At the ML-r2SCAN level, AlTaW6 (#123) shows an energy of formation of -0.02 eV per atom. According to ML-r2SCAN+U, Ba3FeRhO6 (R-3c) has a predicted band gap of 1.64 eV. According to ML-r2SCAN+rVV10 with HSE06 band edges, a film of cubic MgS (100) on tetragonal Ca4Sb2O (001) has a valence offset (film less substrate) of -2.15 eV. According to ML-PBEsol, a neutral nitrogen vacancy in ThTi6N2 (#139) (N-rich) has a defect formation energy of 4.41 eV.